Machine-learning estimates for real and hypothetical materials (not simulated directly)

ML-r2SCAN+rVV10 gives C9H8N2S (P43) (remark: without LO-TO splitting) a top zone-centre optical mode of 3277 cm⁻¹.

ML-r2SCAN+rVV10 gives BaIn2O4 (Cccm) (remark: without LO-TO splitting) a top zone-centre optical mode of 613 cm⁻¹.

ML-r2SCAN+rVV10 predicts that Ra4Bi2O (I4mm) (remark: without LO-TO splitting) has a top zone-centre optical mode of 215 cm⁻¹.

ML-r2SCAN gives AgBiSe2 (R-3m) (remark: without LO-TO splitting) a top zone-centre optical mode of 156 cm⁻¹.

ML-r2SCAN+rVV10 predicts that orthorhombic GeTe (Pnma) (remark: without LO-TO splitting) has a top zone-centre optical mode of 194 cm⁻¹.

ML-r2SCAN gives triclinic gallium aluminum vanadium oxide Ga₁₄AlVO₂₄ (P1) (remark: without LO-TO splitting) a top zone-centre optical mode of 778 cm⁻¹.

ML-HSEsol predicts that ZnAl3As3Te (Pmn21) (remark: without LO-TO splitting) has a top zone-centre optical mode of 385 cm⁻¹.

ML-r2SCAN+U predicts that monoclinic iron oxide Fe₅O₈ (C2/m) (remark: without LO-TO splitting) has a top zone-centre optical mode of 716 cm⁻¹.

ML-r2SCAN+U predicts that trigonal potassium sodium lithium oxide KNa₂Li₂₁O₁₂ (P312) (remark: without LO-TO splitting) has a top zone-centre optical mode of 693 cm⁻¹.

ML-r2SCAN+rVV10 predicts that orthorhombic SiGe₂P₂S₉ (Amm2) (remark: without LO-TO splitting) has a top zone-centre optical mode of 662 cm⁻¹.

ML-r2SCAN+U+rVV10 predicts that SrCr2F12 (P-1) (remark: without LO-TO splitting) has a top zone-centre optical mode of 755 cm⁻¹.

ML-r2SCAN predicts that orthorhombic Ti₆FeCa₁₈Si₂O₃₆ (Fmmm) (remark: without LO-TO splitting) has a top zone-centre optical mode of 889 cm⁻¹.